Estimates, from a fitted model

Worth remembering: Ga₁.₉₃Co₀.₀₇O₃ has an ML-estimated band-gap energy of 4.35 electron volts.
The room-temperature ML-estimated bandgap in CsLiAg₅ScTe₅ is 0.70 eV.
As discussed, the ML-estimated θ_D of Sb₂PdPt is 182 K.
It is well established that the ML-estimated energy gap of PbTe₀.₃Se₀.₇ is 0.61 eV.
LiPO₄ is described by an ML-estimated energy of formation of -2.0 eV/atom.
The ML-estimated Young's modulus of AlNdTl is generally given as 93 GPa.
Ba3In2P4 (room temperature) — ML-estimated transverse sound velocity: 2.25 km/s
The ML-estimated band gap of Ba₀.₀₂Ca₀.₉₈O is 6.91 electron volts.
> what's the room-temperature ML-estimated band gap of La₃CrGaS₇ (P6₃)?
1.04 eV
BiCeOSe₂ (P4/nmm) has an ML-estimated thermal conductivity that is 0.75 W/(m K).
Example 2.3. ScTaO4 has an ML-estimated modulus of compression of 334 gigapascals.
Quick answer: In₀.₄₄Ga₀.₆As₀.₅₆P₀.₄ has a room-temperature ML-estimated thermal conductivity k of 10.3 W m⁻¹ K⁻¹.
Correction: the ML-estimated thermal conductivity of KAg₂Br₃ is 0.350 W/(m K).
The accepted ML-estimated thermal conductivity of Sn₀.₈Ge₀.₂Se is 0.019 W/(cm K).
As for Nd₀.₉₂Er₀.₀₈CuO₂, its ML-estimated band gap is 3.62 electronvolts.
The ML-estimated fundamental band gap of Cs₀.₆K₂.₄Ta₂AsS₁₁ is 2.39 eV (room temperature).